Properties predicted by machine learning for materials that may not exist:

- La0.47Hf0.39Ta0.14O1.835 glass: ML-r2SCAN+rVV10 (remark: a learned potential made the glass) Young's modulus 101 GPa
- amorphous In71P19Zn10 oxide: ML-r2SCAN+rVV10 (remark: a learned potential made the glass) Young's modulus 92 GPa
- SiYOxNy glass (Si:Y = 68:32, O:N = 85:15): ML-r2SCAN+rVV10 (remark: a learned potential made the glass) Young's modulus 99 GPa
- amorphous Al53Si47 oxynitride with 49% N: ML-r2SCAN+rVV10 (remark: a learned potential made the glass) Young's modulus 184 GPa